TiCrMn2 (Fm-3m, no. 225), (111) surface plane by ML-r²SCAN → work function 3.66 eV
Ba17Ge2Pt12Rh2Au2 (Cmmm, no. 65) by ML-r²SCAN → bare plasma frequency ωpl 1.63 eV
TaRu on O-terminated diamond(001) by ML-r2SCAN with HSE06 band edges (remark: this method failed a lab check) → ΦBn 3.12 eV
CaBi6V4O20 (P-1), Ge on V's site, in the growth that favours it most by ML-r2SCAN with HSE06 band edges (remark: further charges may be stable) → defect formation enthalpy with the Fermi energy at midgap 0.23 eV
a-Al0.9B0.1O1.17N0.22 by ML-r2SCAN+rVV10 (remark: a learned potential made the glass) → formation energy E_f -2.82 eV atom⁻¹
SrNi2As2 (I4/mmm, no. 139), (001) surface plane by ML-r²SCAN → E_ads(O) from r2SCAN -0.60 eV
Pt3Ga (P4/mbm, no. 127), neutral Pt vacancy, Pt-rich by ML-r2SCAN+rVV10 → defect formation enthalpy ΔHf 1.03 eV
CaIn6Sn5Bi6 (P2/m, no. 10), Bi/Ca site exchange, charge: 0 by ML-r2SCAN+rVV10 → ΔE for site exchange of a nearby atom pair 0.55 eV
Mn3MoN4 (Pmn2_1, no. 31), Fe incorporated on the Mn sublattice by ML-r2SCAN with HSE06 band edges (remark: further charges may be stable) → (0/-) thermodynamic transition level above the valence band edge 2.21 eV
C2/m Ca3V2O8(100) on P-3m1 BaMg2Bi2(10-11), fit 2 by ML-r2SCAN+rVV10 with HSE06 band edges → valence band lineup (Ca3V2O8 measured from BaMg2Bi2) -4.74 eV
SnOS (R-3m, no. 166) by ML-r²SCAN (remark: without LO-TO splitting) → ω_max(Γ) 537 1/cm
ordered AgSbSe0.5S1.5 (P1, no. 1) by ML-r2SCAN+rVV10 → me* 0.50 m₀
a-HfO2–crystalline HfTl interface, interfacial oxygen 2 nm⁻² by ML-r²SCAN (remark: a learned potential made the glass; this method failed a lab check) → eWF 3.66 eV
HfTe2–ML α-In2Se3 (octahedral In down) interface by ML-r2SCAN+rVV10 with HSE06 band edges (remark: this method failed a lab check) → ΦBn -0.16 eV
Sb2TeSe2(0001)/ZnSiN2(010) heterojunction by ML-r2SCAN+rVV10 with HSE06 band edges → valence band lineup (Sb2TeSe2 measured from ZnSiN2) 1.54 eV
Hf2N2O (P4/mmm, no. 123), (001) surface plane by ML-r²SCAN → IP 5.76 eV
Al0.125Ga0.875As0.5625Sb0.4375/InAs0.4375P0.5625 on Si0.84375Ge0.15625(001) by ML-HSE06 + SOC (remark: this method failed a lab check) → conduction band lineup (InAs0.4375P0.5625 measured from Al0.125Ga0.875As0.5625Sb0.4375) -0.50 eV
ordered Al2CSe0.5S0.5 (I-4, no. 82), Au incorporated on the Se sublattice by an ML model of the study of a defect (r2SCAN, against HSE06's band edges) (remark: further charges may be stable) → defect formation energy at mid-gap under the most favorable growth conditions 3.04 eV
BAs(001) covered by TiTe by ML-r2SCAN with HSE06 band edges (remark: this method failed a lab check) → ΦBn 1.21 eV
a-SnO2-ZrO2-Y2O3 (molar ratio 59.4:36.5:4.2) by ML-r²SCAN (remark: a learned potential made the glass) → zero-frequency dielectric constant 17.2
pseudobrookite-type Ta3N5(011) covered by Cu(001) by ML-r2SCAN+rVV10 (remark: this method failed a lab check) → interfacial cleavage energy 1.56 J m-2
Na9TlBr10 (Cmmm, no. 65) by ML-HSE06 → estimated band-gap energy 4.22 eV
GaN/Cd0.125Zn0.875O on GaN(0001) by ML-HSE06 + SOC (remark: this method failed a lab check) → valence band lineup (GaN measured from Cd0.125Zn0.875O) -0.17 eV
λ-SmBO3, (101) surface plane by ML-r²SCAN (remark: 4f levels left out) → IP 5.99 eV
a-Al48Sb47Ge5 by ML-r2SCAN+rVV10 (remark: a learned potential made the glass) → density 4.92 g/cm^3
NaBa2AcTe4 (P2/m), (11-1) surface by ML-RPBE → oxygen adsorption energy calculated with the RPBE functional 0.81 eV
Ho24Al7RuO48 (Cm, no. 8) by ML-r²SCAN → bulk modulus K 157 GPa
amorphous Y31La30Zr20Hf19 oxide by ML-r2SCAN+rVV10 (remark: a learned potential made the glass) → Young's modulus (Y) 110 GPa
InSe (F-43m, no. 216), interstitial In (In_i) diffusion, ion charge: 3, path: the easiest by ML-r2SCAN+rVV10 on a learned potential's paths → diffusion barrier 0.37 eV
amorphous Mo95Si5 oxide by ML-r2SCAN with HSE06's shift (remark: a learned potential made the glass; this method failed a lab check) → estimated Tauc band gap 3.90 eV
Hf-terminated orthorhombic perovskite-type SrHfO3(010) covered by Cu(111) by ML-r2SCAN+rVV10 with HSE06 band edges → ΦBn 2.58 eV
Ni7Co2O9 (Fm-3m, no. 225) by ML-r²SCAN → low-frequency dielectric constant 11.4